* Ba2 O4 Si1 in Pnma, F_O center: ML-r²SCAN with HSE06 band edges (remark: further charges may be stable) charge-state transition level (+/0) referenced to the VBM 5.1 eV
* O2 Ti1 in Pbca, F_O center: ML-HSE06 (remark: further charges may be stable) charge-state transition level (+/0) referenced to the VBM 3.7 eV
* Pt1 S1 in P42/m, Er_Pt center: ML-r²SCAN with HSE06 band edges (remark: further charges may be stable; 4f levels left out) charge-state transition level (+/0) referenced to the VBM 1.2 eV
* CaZnSSe in R3m, Y on Ca's site: ML-r²SCAN+rVV10 with HSE06 band edges (remark: further charges may be stable) charge-state transition level (+/0) referenced to the VBM 2.8 eV
* Ag1 S7 Si1 Y3 in P63, Sr_Ag center: ML-HSE06 (remark: further charges may be stable) charge-state transition level (+/0) referenced to the VBM 2.8 eV
* Sc2SeS2 in Immm, Mg on Sc's site: ML-HSE06 (remark: further charges may be stable) charge-state transition level (+/0) referenced to the VBM 0.0 eV
* Ca3AsCl3 in Pm-3m, O on As's site: ML-HSE06 (remark: further charges may be stable) charge-state transition level (+/0) referenced to the VBM 2.3 eV
* Mo1 Pb1 S4 in Cmm2, H_i center: ML-r²SCAN+rVV10 with HSE06 band edges (remark: further charges may be stable) charge-state transition level (+/0) referenced to the VBM 0.8 eV
* ordered In1.75Ga0.25O3 in C2/c, Si_Ga center: ML-HSE06 (remark: further charges may be stable) charge-state transition level (+/0) referenced to the VBM 2.7 eV
* Ca2 N3 V1 in Cmc21, Va_V center: ML-HSE06 (remark: further charges may be stable) charge-state transition level (+/0) referenced to the VBM 2.0 eV
* I1 Ru1 Te4 in P-1, S_I center: ML-HSE06 (remark: further charges may be stable) charge-state transition level (+/0) referenced to the VBM 0.2 eV
* H22C22IClO6 in P21, Se on O's site: ML-r²SCAN with HSE06 band edges (remark: further charges may be stable) charge-state transition level (+/0) referenced to the VBM 0.4 eV
* YMnInTe3 in Pnma, Te on Y's site: ML-r²SCAN with HSE06 band edges (remark: further charges may be stable) charge-state transition level (+/0) referenced to the VBM 0.3 eV
* ordered Mg0.125Zn0.875O in Cm, Al_Zn center: ML-r²SCAN with HSE06 band edges (remark: further charges may be stable) charge-state transition level (+/0) referenced to the VBM 2.8 eV
* Ba1 Pt2 S3 in P41212, S_i center: ML-DD-RSH-CAM (remark: further charges may be stable) charge-state transition level (+/0) referenced to the VBM 0.3 eV
* Be4 Te5 Zn1 in P21, Ca_Be center: ML-HSE06 (remark: further charges may be stable) charge-state transition level (+/0) referenced to the VBM 0.0 eV